Estimates from a network trained on simulations for possibly hypothetical materials (not simulated directly):

| crystal | space group | method | solar absorptance of an opaque sample [%] |
|---|---|---|---|
| orthorhombic YB | Cmcm | ML-r²SCAN+rVV10 | 48.5 |
| Au6Zn5Al | C2/m | ML-r2SCAN | 19.2 |
| hexagonal Hf₆RuZn₂ | P-62m | ML-r2SCAN | 42.2 |
| orthorhombic InMo₂Ge₆ | C222 | ML-r2SCAN | 44.6 |
| MgPt5Te | P4/mmm | ML-r2SCAN | 33.0 |
| cubic Ba₃Au₉In₂ | I-43m | ML-r2SCAN | 39.5 |
| Na3Sr3Zn4Au4 | Amm2 | ML-r2SCAN | 30.2 |
| tetragonal BaRhSi | P4/nmm | ML-r2SCAN | 53.5 |
| Cs2CoCu2GePd2 | P4mm | ML-r2SCAN | 52.1 |
| orthorhombic SrMg₂Ir | Cmcm | ML-r2SCAN | 40.6 |
| PtCrO4 | I41md | ML-r2SCAN | 71.5 |
| tetragonal Nb₅Mo₄Zn | P4/mmm | ML-r2SCAN | 34.6 |
| orthorhombic La₃CuAu₂ | Cmmm | ML-r2SCAN | 38.3 |
| orthorhombic Sc₃AsTe₂ | Immm | ML-r²SCAN+rVV10 | 60.1 |
| orthorhombic Sc₅Ga₆ | Cmmm | ML-r2SCAN | 48.0 |
| LaPd9Sr2 | P4/mmm | ML-r2SCAN | 51.1 |
| monoclinic In₅Ga₂Si₄ | C2/m | ML-r2SCAN | 30.7 |
| tetragonal VCrRhPt | I-4m2 | ML-r2SCAN | 36.0 |
| orthorhombic Ca₄Al₆Zn₈Au₃ | Immm | ML-r2SCAN | 31.7 |
| Th16Al4PC7Se4 | P4/nmm | ML-r2SCAN | 48.3 |
| rhombohedral MgZr₂Rh | R3m | ML-r2SCAN | 42.9 |
| orthorhombic Y₂NiMgPt | Imm2 | ML-r2SCAN | 40.0 |
| ZrRh5Al4 | P21/m | ML-r2SCAN | 45.9 |
| Zr2Cu5GeSi2 | P4/mbm | ML-r2SCAN | 45.3 |